Values estimated by a neural network for known or invented materials.

ML-r2SCAN+rVV10 gives In0.64Sn0.36O1.68 glass (remark: a learned potential made the glass) an energy of formation of -1.77 eV/atom.
ML-r2SCAN+U gives the (001) surface plane of SrMn2(PO4)2 in #2 a surface energy γ of 0.59 J m-2.